Estimated by a model fitted to DFT

* hexagonal Nb4AlC3(0001) on top of cubic ZrMo2(111): estimated r2SCAN+rVV10 work of separation 5.61 J/m2